Values estimated by a neural network for real and hypothetical materials (not calculations):

When 1L-α-In₂Se₃ (tetrahedral indium down) contacted by titanium(0001) is calculated with ML-r2SCAN+rVV10, the work of adhesion W_adh for rigid separation is 6.1 J m⁻².
We ran ML-r2SCAN+rVV10 on 1L-SnS₂ contacted by vanadium disulfide and found that its work of adhesion W_adh for rigid separation is 0.2 J m⁻².
We ran ML-r2SCAN+rVV10 on monolayer Bi2Te3 on Cd(0001) and found that its work of adhesion W_adh for rigid separation is 0.5 J m⁻².
We ran ML-r2SCAN+rVV10 on 1L-ZrSe₂ contacted by cobalt disilicide (111) and found that its work of adhesion W_adh for rigid separation is 0.7 J m⁻².
We ran ML-r2SCAN+rVV10 on 1L-WSi₂N₄ contacted by Td-MoTe₂ and found that its work of adhesion W_adh for rigid separation is 0.3 J m⁻².
When 1L-ZrS₂ contacted by cadmium(101̄0) is calculated with ML-r2SCAN+rVV10, the work of adhesion W_adh for rigid separation is 0.5 J m⁻².
When 1L-Sb₂Te₃ contacted by palladium(100) is calculated with ML-r2SCAN+rVV10, the work of adhesion W_adh for rigid separation is 2.4 J m⁻².
When 1L-ZrNCl contacted by palladium(100) is calculated with ML-r2SCAN+rVV10, the work of adhesion W_adh for rigid separation is 0.6 J m⁻².